{"compound": "Zr2CdGeTe4", "space_group": "I-42m", "system": "Zr migration by the interstitial mechanism, charge: 1, path: the easiest", "method": "ML-HSE06 on a learned potential's paths", "migration barrier [eV]": 1.19}
{"compound": "Mo5N8", "space_group": "P2/m, no. 10", "system": "nitrogen diffusion via vacancies, path: the easiest", "method": "ML-r2SCAN on a learned potential's paths", "migration barrier [eV]": 2.04}
{"compound": "Sb2O5", "space_group": "C2/m, no. 12", "system": "oxygen diffusion via vacancies, ion charge: -2, path: the easiest", "method": "ML-HSE06 on a learned potential's paths", "migration barrier [eV]": 1.00}
{"compound": "NbLu3O7", "space_group": "C222_1, no. 20", "system": "lutetium diffusion via vacancies, ion charge: 2, path: the easiest", "method": "ML-r2SCAN on a learned potential's paths", "migration barrier [eV]": 2.20}
{"compound": "Mg6Si2Ge", "space_group": "Pnma", "system": "Mg migration by the interstitial mechanism, path: the easiest", "method": "ML-r2SCAN on a learned potential's paths", "migration barrier [eV]": 0.27}
{"compound": "TiGdTe3", "space_group": "Pnma, no. 62", "system": "gadolinium diffusion via vacancies, ion charge: 3, path: the easiest", "method": "ML-HSE06 on a learned potential's paths", "migration barrier [eV]": 1.68}
{"compound": "W2Cd3Zn3O12", "space_group": "P4mm, no. 99", "system": "zinc diffusion via vacancies, ion charge: 2, path: the easiest", "method": "ML-HSE06 on a learned potential's paths", "migration barrier [eV]": 0.99}
{"compound": "AlKTe2", "space_group": "P-4m2, no. 115", "system": "potassium diffusion via vacancies, ion charge: 1, path: the easiest", "method": "ML-r2SCAN+rVV10 on a learned potential's paths", "migration barrier [eV]": 0.42}
{"compound": "C14H12N4O3S", "space_group": "P2_1, no. 4", "system": "nitrogen diffusion via vacancies, ion charge: 1, path: the easiest", "method": "ML-HSE06 on a learned potential's paths", "migration barrier [eV]": 1.07}
{"compound": "Cu3In9O16", "space_group": "P2_1/m, no. 11", "system": "oxygen diffusion via vacancies, path: the easiest", "method": "ML-r2SCAN on a learned potential's paths", "migration barrier [eV]": 0.75}
{"compound": "In5Ga3", "space_group": "Cmmm", "system": "In migration by the interstitial mechanism, path: the easiest", "method": "ML-r2SCAN on a learned potential's paths", "migration barrier [eV]": 0.06}
{"compound": "GaInP2", "space_group": "P-4m2, no. 115", "system": "indium diffusion via vacancies, ion charge: 2, path: the easiest", "method": "ML-r2SCAN on a learned potential's paths", "migration barrier [eV]": 1.66}